According to ML-DFT (r2SCAN), hexagonal Sr2Cu28Pt2Rh in P-6m2 has a DOS at the Fermi level (SOC included) of 0.324 per eV per atom.